Properties predicted by machine learning for possibly hypothetical materials

We ran ML-r²SCAN on CsTlV2O6 (C2/c) and found that its static dielectric constant is 10.5. When an a-Zr2La2O7 gate dielectric on GaN is calculated with ML-r²SCAN with hybrid band edges (remark: a learned potential made the glass; this method failed a lab check), the electron barrier is 1.67 eV.